Machine-learning estimates, not calculations

- monoclinic HfO2 in P21/c, In on Hf's site next to interstitial Hf: ML-estimated HSE06 E_bind (neutral pair from neutral constituents, positive = bound) 5.09 eV
- molybdenite (MoS2) in P6_3/mmc, O–Cl defect pair (O_i–Cl_S): surrogate HSE06 E_bind (Cl_S^{+} + O_i^{0} ⇌ (Cl_S-O_i)^{+}, positive = bound) 0.17 eV
- alpha-Al2O3 in R-3c, Y–Sb defect pair (YAl–SbAl): ML-predicted HSE06 E_bind (Sb_Al^{2+} + Y_Al^{0} ⇌ (Sb_Al-Y_Al)^{2+}, positive = bound) 0.2 eV
- InP, vacancy–La defect pair (VP–LaIn): ML-estimated HSE06 E_bind (La_In^{0} + V_P^{3+} ⇌ (La_In-V_P)^{3+}, positive = bound) 0.26 eV
- tetragonal SrTiO3 in I4/mcm, Ca on Sr's site next to La on Ti's site: ML-HSE06 E_bind (neutral pair from neutral constituents, positive = bound) 0.04 eV
- 4H-SiC, Te–Ga defect pair (TeC–GaSi): ML-predicted HSE06 E_bind (Ga_Si^{-} + Te_C^{0} ⇌ (Ga_Si-Te_C)^{-}, positive = bound) 0.39 eV
- InGaZnO4 in P2/m, O–vacancy defect pair (O_i–V_Ga), ordered alloy: ML-HSE06 E_bind (V_Ga^{-} + O_i^{0} ⇌ (V_Ga-O_i)^{-}, positive = bound) 2.01 eV
- beta-Ga2O3 in C2/m, P–Ca defect pair (PGa–CaGa): surrogate HSE06 E_bind (neutral pair from neutral constituents, positive = bound) 3.56 eV
- anatase TiO2 in I4_1/amd, F–Br defect pair (F_i–Br_O): surrogate HSE06 E_bind (Br_O^{+} + F_i^{-} ⇌ (Br_O-F_i)^{0}, positive = bound) 0.35 eV
- C-type Y2O3, Ni–Sn defect pair (Ni_i–Sn_Y): ML-estimated HSE06 E_bind (neutral pair from neutral constituents, positive = bound) 0.83 eV
- AlN, Na–vacancy defect pair (Na_i–V_Al): ML-estimated HSE06 E_bind (V_Al^{-} + Na_i^{+} ⇌ (V_Al-Na_i)^{0}, positive = bound) 2.31 eV
- baddeleyite (ZrO2), F–S defect pair (F_i–S_O): ML-estimated HSE06 E_bind (S_O^{6+} + F_i^{0} ⇌ (S_O-F_i)^{6+}, positive = bound) 1.59 eV
- CuAu-I ordered InGaAs2 in P-4m2, vacancy of As next to interstitial Mn, an ordered alloy: estimated HSE06 E_bind (V_As^{+} + Mn_i^{0} + e⁻ ⇌ (V_As-Mn_i)^{0}, positive = bound) 0.93 eV
- β-Si3N4 in P6_3/m, Zr–C defect pair (ZrSi–CSi): estimated HSE06 E_bind (Fermi energy at the valence band edge, positive = bound) 1.03 eV
- alpha-quartz SiO2 in P3_221, O–Sr defect pair (O_i–Sr_Si): estimated HSE06 E_bind (Sr_Si^{+} + O_i^{0} ⇌ (Sr_Si-O_i)^{+}, positive = bound) 2.72 eV
- Si, Pd–N defect pair (PdSi–NSi): ML-HSE06 E_bind (Fermi energy at the valence band edge, positive = bound) 1.09 eV